Estimated by a model fitted to DFT

Diffusing Ni interstitials in the +1 charge state in wurtzite ZnO was studied in estimated HSE06, where its migration barrier equals 0.46 eV.